| Compound | Symmetry | Method | Result |
|---|---|---|---|
| As<sub>2</sub>Ca<sub>3</sub>O<sub>8</sub> | R-3m, rhombohedral | ML-r2SCAN | high-frequency dielectric constant ε<sub>∞</sub> (r2SCAN) 3.3 |
| CNbOS<sub>2</sub>Ta | P2<sub>1</sub>, monoclinic | ML-r2SCAN | high-frequency dielectric constant ε<sub>∞</sub> (r2SCAN) 12 |
| Be3Se2O | Cc | ML-HSE06 | ion-clamped dielectric constant 4.9 |
| ZnZrGeO5 | C2/c | ML-r2SCAN | ion-clamped dielectric constant 3.8 |
| AgMgS<sub>3</sub>Sb | P2<sub>1</sub>/m, monoclinic | ML-HSE06 | ion-clamped dielectric constant 7.9 |
| Bi(IO3)(SeO4) | P21/c | ML-r2SCAN | high-frequency dielectric constant ε<sub>∞</sub> (r2SCAN) 4.2 |
| C16H14O2 | I41/amd | ML-r2SCAN | ion-clamped dielectric constant 3.0 |
| Ga<sub>7</sub>S<sub>10</sub> | R32, rhombohedral | ML-r2SCAN | ion-clamped dielectric constant 5.2 |
| MgBe25O26 | Cc | ML-r2SCAN | high-frequency dielectric constant ε<sub>∞</sub> (r2SCAN) 2.9 |
| Cd<sub>2</sub>PbS<sub>3</sub> | P-3m1, trigonal | ML-r2SCAN | ion-clamped dielectric constant 10 |
| BaMg<sub>2</sub>O<sub>16</sub>RaS<sub>4</sub> | P2<sub>1</sub>/c, monoclinic | ML-HSE06 | ion-clamped dielectric constant 2.5 |
| AuGaO<sub>5</sub>Sc<sub>2</sub> | P-6m2, hexagonal | ML-r2SCAN | ion-clamped dielectric constant 5.2 |